A fitted model's guesses for real and hypothetical materials

ML-r2SCAN meta-GGA gives RbSbAl2O6 (space group Cc) a maximum longitudinal piezoelectric strain coefficient of 3.4 pC/N.
ML-r2SCAN meta-GGA gives NaZnSiO3(OH) (space group P212121) a maximum longitudinal piezoelectric strain coefficient of 1.5 pC/N.
ML-r2SCAN meta-GGA predicts that Ga4B6O15 (space group R3) has a maximum longitudinal piezoelectric strain coefficient of 2.0 pC/N.
ML-r2SCAN+rVV10 and r2SCAN gives Al4BaSSb4 (space group R3m, no. 160) a maximum longitudinal piezoelectric strain coefficient of 2.2 pC/N.
ML-r2SCAN meta-GGA gives MgGeAsP (space group I212121) a maximum longitudinal piezoelectric strain coefficient of 1.3 pC/N.
ML-r2SCAN and HSE06 gives La4MnOS6 (space group P63mc, no. 186) a maximum longitudinal piezoelectric strain coefficient of 11.6 pC/N.
ML-r2SCAN+rVV10 and r2SCAN predicts that CaZn4Se5 (space group R3m) has a maximum longitudinal piezoelectric strain coefficient of 2.7 pC/N.
ML-r2SCAN meta-GGA predicts that CuS8Sc4Y (space group R3m, no. 160) has a maximum longitudinal piezoelectric strain coefficient of 2.0 pC/N.